ML estimates (not calculations):

ScTa3Mn8 [No. 160] by ML-DFT-r2SCAN → lateral contraction ratio ν 0.13